Estimated by a model fitted to DFT

Q: What does estimated HSE06 give for the Fe interstitial in the first coordination shell of the Ba_Hf substitutional defect in polar orthorhombic HfO2 (Pca21)?
A: The binding energy (positive if they attract) (Ba_Hf(-2) + Fe_i(+1) → Ba_Hf–Fe_i(-1)) is 0.73 eV.

Q: What does surrogate HSE06 give for a complex of a Ba atom occupying an Y site and an O interstitial in cubic Y2O3 (Ia-3)?
A: The fixed-charge binding energy for Ba_Y(+1) + O_i(+1) → Ba_Y–O_i(+2) is 0.94 eV.

Q: What does estimated HSE06 give for a complex of Cr at a Si site and a Cr interstitial in SiGe, ordered as zinc blende (the real alloy is random)?
A: The fixed-charge binding energy for Cr_Si(0) + Cr_i(+1) → Cr_Si–Cr_i(+1) is 0.77 eV.

Task: estimate the surrogate HSE06 result for Ag on In's site next to interstitial Na in bixbyite In2O3.
Answer: equilibrium binding energy at mid-gap 1.11 eV

Q: What does estimated HSE06 give for the Al_W-Ga_W pair in 2H-WSe2?
A: The neutral complex dissociation energy is 0.79 eV.

Q: What does estimated HSE06 give for a Sb_Ga substitution beside N at an As site in zinc-blende GaAs (F-43m)?
A: The binding energy (positive if they attract) (between neutral defects) is 0.74 eV.

Task: estimate the ML-predicted HSE06 result for the first-neighbour pair formed by N at a site normally held by O and the C-on-O substitution in rock-salt MgO.
Answer: charge-conserving binding energy for C_O(0) + N_O(0) → C_O–N_O(0) 1.82 eV

Q: What does surrogate HSE06 give for Ca on the Sn sublattice next to interstitial C in rutile SnO2?
A: The neutral-state association energy is 5.71 eV.

Q: What does ML-estimated HSE06 give for Cr occupying one C site as a nearest neighbour of the Pd-on-C substitution in C (Fd-3m)?
A: The binding energy evaluated at mid-gap is 3.53 eV.

Task: estimate the ML-estimated HSE06 result for Be on Sc's site next to Sb on Sc's site in cubic Sc2O3.
Answer: binding energy when E_F lies at the conduction band's bottom 0.16 eV

Q: What does ML-predicted HSE06 give for a complex of substitutional Br on the O sublattice and Zn substituting for Ge in alpha-quartz GeO2 (P3121)?
A: The binding energy when E_F lies at the conduction band's bottom is 2.09 eV.

Task: estimate the estimated HSE06 result for C at a site normally held by N and substitutional Cd on the Al site on neighbouring sites in wurtzite AlN (P63mc).
Answer: pair binding energy at total charge +3 3.29 eV

Q: What does ML-HSE06 give for Zr on Zn's site next to interstitial Li in wurtzite ZnO (P63mc)?
A: The equilibrium binding energy at the conduction band's bottom is -0.95 eV.

Task: estimate the ML-predicted HSE06 result for one Na atom in place of a host Si atom directly beside substitutional F on the O site in orthorhombic Si2N2O.
Answer: complex binding energy with E_F at the conduction band's bottom -0.42 eV

Q: What does ML-HSE06 give for Ge substituting for Si directly beside one Be atom in an interstitial position in quartz (SiO2) (P3221)?
A: The binding energy (positive if they attract) (Fermi level at the conduction band's bottom) is 1.29 eV.

Task: estimate the estimated HSE06 result for substitutional N on the P site directly beside Re substituting for In in ZB InP.
Answer: pair binding energy for a Fermi level at mid-gap 0.13 eV

Task: estimate the ML-estimated HSE06 result for the first-neighbour pair formed by one Ge atom in place of a host Si atom and the Ta-on-Si substitution in zircon-type HfSiO4.
Answer: energy lowering upon pairing, Ge_Si(+1) + Ta_Si(+1) → Ge_Si–Ta_Si(+2) -0.19 eV

Q: What does surrogate HSE06 give for a nearest-neighbor pair of Sn substituting for Ga and a Mo atom occupying a Ga site in monoclinic Ga2O3?
A: The charge-neutral pair binding energy is -0.03 eV.

Task: estimate the ML-predicted HSE06 result for the Al_Zr-Ba_Zr complex in monoclinic ZrO2 (P21/c).
Answer: charge-neutral pair binding energy 1.89 eV

Task: estimate the ML-predicted HSE06 result for Ge in place of one Si atom paired with a Cr atom at an interstitial site in 3C-SiC.
Answer: complex binding energy, Ge_Si(0) + Cr_i(0) → Ge_Si–Cr_i(0) -0.07 eV

Q: What does surrogate HSE06 give for Ge substituting for Zn next to an O atom occupying a S site in zinc-blende ZnS (F-43m)?
A: The binding energy (positive if they attract) (between neutral defects) is 0.72 eV.

Task: estimate the surrogate HSE06 result for a pair made of O in an interstitial position and vanadium in an interstitial position in zinc-blende aluminum arsenide.
Answer: binding energy (positive if they attract) (between neutral defects) 0.42 eV

Task: estimate the ML-predicted HSE06 result for one Co atom in an interstitial position paired with Be at an interstitial site at nearest-neighbour distance in silicon.
Answer: equilibrium binding energy at the valence band's top -0.5 eV

Q: What does estimated HSE06 give for a nearest-neighbor pair of Cd substituting for B and a C atom occupying a N site in hexagonal BN?
A: The pair binding energy at total charge +2 is 2.29 eV.